Machine-learning estimates, not calculations

[ML-predicted DFT (r2SCAN)] In2O3 (Ia-3), Fe migration by the interstitial mechanism, bixbyite, charge +1: migration barrier = 0.72 eV